Surrogate-model predictions

Q: What does surrogate r2SCAN+rVV10 give for Pm-3m SrTl(110) on P4/mmm TiAl(110)?
A: The work of separation is 1.64 J m-2.

Task: estimate the surrogate r2SCAN+rVV10 result for tetragonal magnesium hydride (110) on a cubic SnF$_{3}$ (100) substrate.
Answer: work of separation 0.84 J m-2